Formula & Space group & Case & Theory & Remark & Result \\
\hline
Sc$_2$PuO$_5$ (scandium plutonium oxide) & P4/n, no. 85 & paired Sc-on-Pu and Pu-on-Sc antisites, charge: 0 & ML-r²SCAN & - & total energy change on exchanging the positions of two nearby atoms 0.93 eV \\
SiO$_2$ (110) (I$\bar{4}$2d)/Ga$_2$S$_3$ (100) (C2/m) & - & - & ML-r2SCAN+rVV10 with HSE06 band edges & - & VBO (SiO$_2$ relative to Ga$_2$S$_3$) -2.86 eV \\
As$_2$S$_3$ (100) (Pnma) covered by ZrN (100) (Fm$\bar{3}$m) & - & - & ML-r2SCAN+rVV10 with HSE06 band edges & this method failed a lab check & electron injection barrier 0.49 eV \\
amorphous Ge82Sr18 oxide & - & - & ML-r²SCAN & a learned potential made the glass & predicted band gap including tail states 3.47 eV \\
Cs$_2$Pb$_2$O$_3$ (cesium lead oxide) & I2$_1$3, no. 199 & - & ML-r2SCAN+rVV10 & - & electron effective mass 0.64 mₑ \\
HfZr$_2$N$_4$ (hafnium zirconium nitride) & Cmcm, no. 63 & (023) slab & ML-r²SCAN & - & E$_{ads}$(H) from r2SCAN -1.20 eV \\
Ga$_2$O$_3$ (0001) (R$\bar{3}$c)/BaAgP (0001) (P6$_3$/mmc) & - & - & ML-r2SCAN+rVV10 with HSE06 band edges & - & VBO (Ga$_2$O$_3$ relative to BaAgP) -4.50 eV \\
Ba$_3$Ta$_2$Cr$_2$Ga$_2$Ge & Immm, no. 71 & - & ML-r²SCAN & - & Drude plasma energy ħΩ_p 2.12 eV \\
a-Zn-Ga-Hf-O (cation ratio Zn:Ga:Hf = 51:35:14) & - & - & ML-r²SCAN & a learned potential made the glass & DC dielectric constant 13.6 \\
VTe$_2$/1L BiOBr junction & - & - & ML-r2SCAN+rVV10 with HSE06 band edges & this method failed a lab check & electron injection barrier -0.01 eV \\
C3H5F5O2S & P21/c & (100) surface & ML-r2SCAN+rVV10 & - & E$_{vac}$ − E$_{VBM}$ 7.27 eV \\
RbBr (100) (Fm$\bar{3}$m)/InAs (110) (F$\bar{4}$3m) & - & - & ML-r2SCAN+rVV10 with HSE06 band edges & - & VBO (RbBr relative to InAs) -2.41 eV \\
GaBe$_2$AgSe$_4$ & I$\bar{4}$2m & beryllium on the gallium site & ML-HSE & further charges may be stable & (1+/0) CTL above the VBM 0.02 eV \\
amorphous germanium-silicon-tellurium-selenium (20 at.% Ge, 30 at.% Si, 19 at.% Te and 31 at.% Se) & - & - & ML-r2SCAN+D3 & a learned potential made the glass & formation energy -0.09 eV/atom \\
a-W$_{19.3}$Si$_{5.7}$P$_{5.1}$O$_{44.7}$N$_{25.1}$ & - & - & ML-r²SCAN & a learned potential made the glass & DC dielectric constant 11.7 \\
ScNi$_2$Ga/Ge (110) & - & - & ML-r2SCAN with HSE06 band edges & this method failed a lab check & electron injection barrier 0.38 eV \\
Gd$_3$NbO$_7$ (010) (Cmcm) covered by ScRh$_3$ (100) (Pm$\bar{3}$m) & - & - & ML-r2SCAN+rVV10 with HSE06 band edges & this method failed a lab check; 4f levels left out & electron injection barrier 1.49 eV \\
Sr$_3$SnS$_4$ (strontium tin sulfide) & I$\bar{4}$3m, no. 217 & - & ML-r²SCAN & - & clamped-ion permittivity ε$_∞$ computed with the r2SCAN functional 5.84 \\
C$_{14}$H$_{40}$Si$_6$ & P$\bar{1}$, no. 2 & - & ML-r2SCAN+rVV10 & - & effective mass of holes 8.0 mₑ \\
PS$_2$ & P2$_1$, no. 4 & S-site N, in the growth that favours it most & ML-r2SCAN+rVV10 with HSE06 band edges & further charges may be stable & defect formation energy at mid-gap 2.20 eV \\
ZrNbO$_4$ (zirconium niobium oxide) & I4$_1$md, no. 109 & Zr vacancy defect & ML-r2SCAN with HSE06 band edges & further charges may be stable & (0/1-) CTL above the VBM 0.49 eV \\
MgCN$_2$ (01$\bar{1}$2) (R$\bar{3}$m)/ZrO$_2$ (001) (P4$_2$/nmc) & - & - & ML-r2SCAN+rVV10 with HSE06 band edges & - & VBO (MgCN$_2$ relative to ZrO$_2$) 1.80 eV \\
Rh$_4$In$_3$Sb (rhodium indium antimonide) & I4/mmm, no. 139 & (102) slab & ML-r²SCAN & - & work function φ 4.52 eV \\
C16H14Cl2O4Zn & P-1 & - & ML-r2SCAN+rVV10 & - & compression modulus 13.5 GPa \\
Sr2Au4Ge5 & Cmcm & (110) surface & ML-RPBE & - & E$_{ad}$ of C using RPBE 3.58 eV \\
Rb2MoBr2S2 & C2/c & - & ML-r2SCAN+rVV10 & - & compression modulus 19.1 GPa \\
C2/m Sb2AsS2(20-1) on Fd-3m Si(110) & - & - & ML-r2SCAN+rVV10 & this method failed a lab check & work of separation per unit area 1.04 J/m^2 \\
(102)-oriented intermetallic Sc$_2$CuGa surface & P4/mmm, no. 123 & - & ML-r²SCAN & - & work function φ 3.77 eV \\
InAs/AlGaAs (Al content 68.75%) heterojunction, coherently strained to (110)-oriented Ge & - & - & ML-HSE06+SOC & this method failed a lab check & CBO (Al$_{0.6875}$Ga$_{0.3125}$As relative to InAs) 0.87 eV \\
β-AlIn0.25Ga0.75O3/β-Al0.75In0.5Ga0.75O3 on β-Al0.25Ga1.75O3(010) & - & - & an ML model of a dielectric-dependent hybrid+SOC & this method failed a lab check & VBO (β-AlIn$_{0.25}$Ga$_{0.75}$O$_3$ relative to β-Al$_{0.75}$In$_{0.5}$Ga$_{0.75}$O$_3$) -0.14 eV \\
I4/mmm Sr3Ti2O7(001) on P-4m2 AlGaAs2(100) [zincblende (110)] & - & - & ML-r2SCAN+rVV10 with HSE06 band edges & - & VBO (Sr$_3$Ti$_2$O$_7$ relative to AlGaAs$_2$) -2.87 eV \\
Ba2AuP & Cmcm & (010) surface & ML-r2SCAN+rVV10 & - & E$_{vac}$ − E$_{VBM}$ 3.18 eV \\